These calculated values have been blurred a little, so none is exact.

If approximate r²SCAN is used for H migration by the interstitial mechanism in NiSi (Pnma, orthorhombic), the resulting migration energy along [0 1 0] is about 0.26 eV.
The migration energy along [0 0 1] that approximate r²SCAN assigns to Na interstitial migration in wurtzite gallium mononitride (P63mc, +1 charge state) is about 2.8 eV.
The entry for Mg migration by the interstitial mechanism in C (Fd-3m, diamond-cubic, charge +2) records the approximate HSE 3D migration barrier as 2.35 eV.
For Ge interstitial migration in diamond-cubic carbon (Fd-3m, neutral, unpaired electrons: 2) (remark: If the spin changes on the way, to 0 unpaired electrons, the barrier in r2SCAN could be as low as 7.22 eV, or lower if opposite spins part; If the spin changes on the way, to 0 unpaired electrons, the barrier in HSE06 could be as low as 7.20 eV, or lower if opposite spins part), we find the approximate r²SCAN 3D migration barrier to be 7.4 eV.
In approximate HSE, the migration energy along [0 1 0] associated with Hf interstitial migration in orthorhombic yttrium(III) fluoride (Pnma, +2 charge state) (remark: At the highest saddle the closed shell isn't the lowest electronic state) is about 1.05 eV.
For Zn interstitial migration in zircon-type hafnium(IV) silicate (I41/amd, neutral), the migration energy along [0 0 1] at the approximate HSE level of theory is 0.65 eV.
The entry for Zn interstitial migration in wurtzite beryllium monoxide (P63mc, neutral) records the approximate HSE ΔE_m for migration in the (0 0 1) plane as 1.6 eV.
In the approximate r²SCAN description of vacancy-assisted diffusion of substitutional Ca on Zn sites in zincblende zinc telluride (F-43m, -2 charge state), the 3D migration barrier is about 1.72 eV.
The short answer is that the approximate r²SCAN ΔE_m for migration in the (0 0 1) plane for Na interstitial migration in corundum aluminium oxide (R-3c, +1 charge state) is 2.63 eV.
Approximate r²SCAN migration energy along [1 0 0] for vacancy-assisted diffusion of substitutional La on Ti sites in anatase titanium(IV) oxide (I41/amd, -5 charge state): 2.2 eV.
Within approximate r²SCAN, the migration energy along [0 0 1] for Ge interstitial migration in β-trisilicon tetranitride (P63/m, +2 charge state) comes to 0.18 eV.
